Surrogate-model predictions

| compound | symmetry | case | theory | remark | result |
|---|---|---|---|---|---|
| hexagonal La₂O₃ | P3̄m1 | W-on-La substitution adjacent to Li in an interstitial position | ML-estimated hybrid DFT (HSE06) | shallow levels aren't counted | transition level ε(+/0) measured down from the CBM 1.01 eV |
| 4H-SiC | P63mc | Sb on C's site next to Ta on Si's site | estimated hybrid DFT (HSE06) | shallow levels aren't counted | transition level ε(2+/+) measured from the VBM 1.7 eV |
| β-Si3N4 | P63/m | In on Si's site next to interstitial Cr | estimated hybrid DFT (HSE06) | shallow levels aren't counted | transition level ε(2+/+) measured from the VBM 0.62 eV |
| β-Ga2O3 | C2/m | Ge on Ga's site next to Ni on Ga's site | surrogate hybrid DFT (HSE06) | - | pairing energy for Ge_Ga• + Ni_Ga× -> (Ge_Ga-Ni_Ga)• (energy cost of separating the pair) 0.01 eV |